Formula; Space group; Theory; Onset of direct absorption at 1 per μm [eV]
C₃H₈ClTlO₆S; #14; ML-r²SCAN+rVV10 shifted to the HSE06 gap; 5.99
LiCuAgAuF₉; #2; ML-r²SCAN shifted to the HSE06 gap; 2.06